Estimated by a model fitted to DFT

Calculations on W on the In sublattice next to the W-on-In substitution in bixbyite In2O3 with surrogate HSE06 yield a binding energy (positive if they attract) (W_In(+3) + W_In(+3) + e⁻ → W_In–W_In(+5)) of -1.73 eV. Calculations on Si occupying one Ge site directly beside Co at a site normally held by Ge in diamond-cubic Ge in Fd-3m with ML-predicted HSE06 yield a fixed-charge binding energy (q = -1) of -0.01 eV. Calculations on interstitial H immediately neighbouring a single Zn atom replacing Ti in anatase TiO2 with ML-HSE06 yield a binding energy for all-neutral constituents of 2.83 eV. Calculations on In on Hf's site next to Sc on Zr's site in HfZrO4 in Pc (an ordered alloy) with estimated HSE06 yield a defect-pair binding energy for In_Hf(0) + Sc_Zr(+1) → In_Hf–Sc_Zr(+1) of 0.81 eV.